Estimated by a model fitted to DFT

Crystal & Method & Remark & Work of separation [J/m²] \\
\hline
Sb$_2$Te$_3$(0001) [R$\bar{3}$m]/K$_3$As(0001) [P6$_3$/mmc] & estimated r2SCAN+rVV10 & - & 0.45 \\
LaPb$_3$(110) [Pm$\bar{3}$m]/TmAu(110) [Pm$\bar{3}$m] & estimated r2SCAN+rVV10 & - & 1.86 \\
CaMg$_2$N$_2$(10$\bar{1}$1) [P$\bar{3}$m1]/AlInN$_2$(010) [Pmc2$_1$] [wurtzite (10-10)] & estimated r2SCAN+rVV10 & - & 1.31 \\
ScGe(010) [Cmcm]/YAg(100) [Pm$\bar{3}$m] & estimated r2SCAN+rVV10 & - & 2.22 \\
Tm$_2$O$_2$S(0001) [P$\bar{3}$m1]/CaZn$_2$As$_2$(10$\bar{1}$1) [P$\bar{3}$m1] & estimated r2SCAN+rVV10 & - & 0.69 \\
CuInS$_2$(101) [I$\bar{4}$2d]/RbDyO$_2$(10$\bar{1}$4) [R$\bar{3}$m] & estimated r2SCAN+rVV10 & - & 0.65 \\
R-3 Pd20Te7(01-12) on P4/nmm PrOBr(001) & estimated r2SCAN+rVV10 & this method failed a lab check: work of separation & 0.38 \\
Pm-3n Mo3Ga(100) on Cmcm HfGe2(010) & estimated r2SCAN+rVV10 & - & 3.52 \\
Pt$_3$Si(110) [C2/m]/V$_5$Si$_3$(101) [I4/mcm] & estimated r2SCAN+rVV10 & - & 4.17 \\
ZrTe(10$\bar{1}$1) [P$\bar{6}$m2]/Ag$_2$O$_3$(010) [Fdd2] & estimated r2SCAN+rVV10 & this method failed a lab check: work of separation & 9.03 \\
P63/mmc Tc(0001) on Pnnm FeP2(010) & estimated r2SCAN+rVV10 & this method failed a lab check: work of separation & 4.56 \\
VNi$_3$(112) [I4/mmm]/Cu$_2$GeSe$_3$(010) [Cc] & estimated r2SCAN+rVV10 & this method failed a lab check: work of separation & 2.5 \\
P-4m2 InGaP2(100) [zincblende (110)] on Pm-3m Ca3SnO(110) & estimated r2SCAN+rVV10 & - & 1.13 \\
Zr$_2$Ni(101) [I4/mcm]/AlGaN$_2$(010) [Pmc2$_1$] [wurtzite (10-10)] & estimated r2SCAN+rVV10 & this method failed a lab check: work of separation & 3.27 \\
Sn(101) [I4$_1$/amd]/AgScSe$_2$(0001) [P$\bar{3}$m1] & estimated r2SCAN+rVV10 & this method failed a lab check: work of separation & 1.12 \\
Pm-3m TiRu(111) on Pm-3m SrTiO3(110) & estimated r2SCAN+rVV10 & this method failed a lab check: work of separation & 2.26 \\
Ac(111) [Fm$\bar{3}$m]/MgO$_2$H$_2$(0001) [P$\bar{3}$m1] & estimated r2SCAN+rVV10 & this method failed a lab check: work of separation & 0.4 \\
Fm-3m Pd(111) on C2/m AlNbO4(001) & estimated r2SCAN+rVV10 & this method failed a lab check: work of separation & 0.94 \\
MgGeN$_2$(010) [Pna2$_1$]/LaP(100) [Fm$\bar{3}$m] & estimated r2SCAN+rVV10 & - & 0.86 \\
Ti$_2$O(0001) [P$\bar{3}$m1]/PdAs$_2$(111) [Pa$\bar{3}$] & estimated r2SCAN+rVV10 & - & 3.74 \\
TaN-ended Ta$_2$N(10$\bar{1}$1)–Ca(111) interface & estimated r2SCAN+rVV10 & this method has passed no lab check, and failed one on pairs that react & 2.08 \\
P6/mmm SrPd5(11-21) on P-6m2 MoC(11-20) & estimated r2SCAN+rVV10 & - & 3.58 \\
I4/mcm Cr5B3(101) on P-4m2 InGaP2(112) [zincblende (110)] & estimated r2SCAN+rVV10 & this method failed a lab check: work of separation & 2.84 \\
Cs(110) [Im$\bar{3}$m]/PdCoO$_2$(01$\bar{1}$2) [R$\bar{3}$m] & estimated r2SCAN+rVV10 & - & 1.12 \\
Pd$_2$Si(10$\bar{1}$0) [P$\bar{6}$2m]/HgIn(10$\bar{1}$4) [R$\bar{3}$m] & estimated r2SCAN+rVV10 & - & 2.09 \\
Pd$_2$Si(0001) [P$\bar{6}$2m]/ZrC(100) [Fm$\bar{3}$m] & estimated r2SCAN+rVV10 & - & 2.63 \\
TaN(10$\bar{1}$1) [P$\bar{6}$2m]/Hf$_5$Te$_4$(110) [I4/m] & estimated r2SCAN+rVV10 & - & 1.66 \\
SrPd$_2$(111) [Fd$\bar{3}$m]/AcH$_2$(111) [Fm$\bar{3}$m] & estimated r2SCAN+rVV10 & - & 1.46 \\
GeS(100) [Pnma]/KN$_3$(001) [I4/mcm] & estimated r2SCAN+rVV10 & - & 0.21 \\
ZrTe(10$\bar{1}$0) [P$\bar{6}$m2]/HfB$_{12}$(110) [Fm$\bar{3}$m] & estimated r2SCAN+rVV10 & - & 1.37 \\
BaMoO$_4$(101) [I4$_1$/a]/Cu$_2$ZnSnS$_4$(001) [I$\bar{4}$] & estimated r2SCAN+rVV10 & - & 0.6 \\
Fm-3m Au(110) on F-43m CuI(100) & estimated r2SCAN+rVV10 & this method failed a lab check: work of separation & 1 \\